Estimates, from a fitted model

For each compound: ML-estimated specific electrical resistance [microhm-centimetres]; ML-estimated volume per atom [Å³]; ML-estimated ΔH_f [eV/at.]
CePtIn3.5Zn0.5: 40.6 22.8 -0.63
CeBrPb: 128 30.5 -1.37
Rh2GaCo: 22.8 13.20 -0.39
Mg3Pt4Si13: 79 16.55 -0.39
Mo6LaSe8: 448 20.8 -0.83
YAs2Pt3: 144 17.54 -0.80
C2Os: 41.5 9.44 0.23
K3BaV2Co6As8: 116 19.76 -0.51
CoCuSb: 35.7 15.17 -0.08
Ba5Bi4: 383 41.7 -1.05
DyCr2Ge2: 132 17.41 -0.48
NaOs2P2: 95 16.14 -0.43
Ta0.5Mo0.5: 7.1 16.64 -0.19
SmCrNbO: 173 16.35 -1.38
tetragonal CsPd2S2 (space group I4/mmm): 150 24.2 -0.73
TiMnSb4: 93 22.3 -0.30
Co1.25Sn0.1Ge0.9: 90 13.05 -0.20
orthorhombic Er4Ni4Sb (space group Pbam): 70 19.46 -0.62
Mo0.768Ti0.032B1.64C0.36: 39.2 8.72 -0.34
CaB4Cr: 101 9.84 -0.53
SbCu3: 19.3 14.78 -0.03
GeNbPd: 138 15.59 -0.53
EuGe2: 113 23.3 -0.62
Tb4InNi2Ge4: 100 20.0 -0.84